Approximate values: calculated results with some random noise added.

The short answer is that the approximate hybrid DFT (HSE06) pairing energy (Al_{Si}^-1 + N_{O}^0 ⇌ (Al_{Si}-N_{O})^-1, energy cost of separating the pair) for the Al–N complex (Al_{Si}–N_{O}) in alpha-quartz SiO2 (No. 154) is about -0.21 eV.
According to approximate hybrid DFT (HSE06), the pairing energy (neutral defects, energy cost of separating the pair) for the vacancy–H complex (v_{Te}–H_{i}) in zinc-blende CdTe equals 1.6 eV.
Modelling Ba0.5Sr0.5TiO3/Ba0.5Pb0.5TiO3 on a (001) Ba0.5Pb0.5TiO3 substrate (remark: this method failed a lab check: barrier for electrons) with approximate dielectric-dependent hybrid with spin–orbit coupling, one finds that the conduction band offset ΔEc (positive if lower in Ba0.5Sr0.5TiO3) is about -0.21 eV.
Approximate hybrid DFT (HSE06) pairing energy (neutral defects, energy cost of separating the pair) for Mg on Zn's site next to interstitial Zn in wurtzite ZnO (P63mc) (remark: Mg_Zn–Zn_i(+2) has rearranged away from the named sites): 0.3 eV.
The approximate hybrid DFT (HSE06) data give the migration barrier Em in the [0 0 1] direction for Au migration by the interstitial mechanism in SnO2 (P42/mnm, rutile, charge +3) as 1.3 eV.
System: the Pd–vacancy pair moving on the Ru sublattice in hcp Ru (No. 194); functional: approximate DFT (r2SCAN); vacancy formation energy (Evf): 3.3 eV.
